Estimated by a model fitted to DFT

[ML-predicted r²SCAN+rVV10] body-centered tetragonal In(001)/orthorhombic PtO₂(110) interface (remark: this method failed a lab check: work of separation): interfacial work of separation = 2.66 J m-2
[ML-predicted r²SCAN+rVV10] fcc Pt(111)/hexagonal ZrB₂(112̄0) interface: interfacial work of separation = 5.25 J m-2
[ML-predicted r²SCAN+rVV10] cubic Ar(100)/orthorhombic Sr₂In₂O₅(100) interface: interfacial work of separation = 0.14 J m-2
[ML-predicted r²SCAN+rVV10] enargite-type Cu₃PSe₄(110)/hexagonal AlN(101̄0) interface: interfacial work of separation = 0.91 J m-2
[ML-predicted r²SCAN+rVV10] Pm-3m TmAu(110) on I4/mmm Sm2O2Te(103) (remark: this method failed a lab check: work of separation): interfacial work of separation = 1.5 J m-2
[ML-predicted r²SCAN+rVV10] Pb(111) on Mo-ended SrMoO3(001) (cubic perovskite structure) (remark: this method has passed no lab check, and failed one on pairs that react): interfacial work of separation = 0.98 J m-2
[ML-predicted r²SCAN+rVV10] Pnma IrGe(011) on P63mc BeO(10-10) (remark: this method failed a lab check: work of separation): interfacial work of separation = 0.7 J m-2
[ML-predicted r²SCAN+rVV10] cubic YPt₃(100)/tetragonal NbP(001) interface: interfacial work of separation = 4.75 J m-2